CaMgRh2O5 (111) (C2/m), from the bulk band edges; ML-r2SCAN+U; IP: 4.44 eV